lanthanum aluminate/silver antimonate heterostructure grown on SrTiO3(001)
functional: an ML model of a dielectric-dependent hybrid+SOC
remark: this method failed a lab check
valence band discontinuity ΔE_v (positive if higher in the first layer): -0.64 eV

La4Sb3Se in P2/c, monoclinic
functional: ML-r²SCAN+rVV10
B_0: 61 GPa

La3Mg5Al9In3Rh3 in P-3m1
functional: ML-r²SCAN
predicted energy gap: 0.00 eV

RbNa2GaO3 in Pnma, orthorhombic, at 300 kelvin
functional: ML-r²SCAN
κ_lat without phonon-isotope scattering: 1.64 W/m·K

Pa4HfV4Si3O28 in R3, rhombohedral
functional: ML-r²SCAN
remark: without LO-TO splitting
highest Γ-point phonon frequency: 1087 cm⁻¹

thorium ditelluride in P4/n, tetragonal, Te_Th + Th_Te antisite pair, charge: 0
functional: ML-r²SCAN+rVV10
E_f (close antisite pair): 4.84 eV

Ti5B6 in Cmmm, orthorhombic
functional: ML-r²SCAN, quasi-harmonic to first order
r2SCAN-calculated average linear thermal expansivity at room temperature: 5.7 10⁻⁶/K

a-SiO2 with a Zr3Ba overlayer
functional: ML-r²SCAN
remark: a learned potential made the glass; this method failed a lab check
EWF: 2.84 eV

Cd2GeSiAs2P2 in P1
functional: ML-r²SCAN
electronic dielectric permittivity ε_el (r2SCAN meta-GGA): 11.2

SrCa4Pd5 in P4/mmm, tetragonal
functional: ML-r²SCAN
predicted energy gap: 0.00 eV

BaCdNbO6 in C2, monoclinic
functional: ML-r²SCAN+U
m_e*: 9.4 m0

cubic scandium trialuminide (100)/tetragonal silver indium selenide (101)
functional: ML-r²SCAN+rVV10 with HSE06 band edges
remark: this method failed a lab check
Φ_Bn: -0.20 eV